Estimated by a model fitted to DFT

monoclinic HfO2, substitutional Cd on the Hf site immediately neighbouring substitutional O on the Hf site; ML-estimated HSE06; binding energy with pair and constituents neutral: 1.57 eV
wurtzite GaN, one Be atom in an interstitial position and the Hf-on-Ga substitution on neighbouring sites; surrogate HSE06; binding energy (positive if they attract) (Hf_Ga(+1) + Be_i(+2) + 2 e⁻ → Hf_Ga–Be_i(+1)): -0.18 eV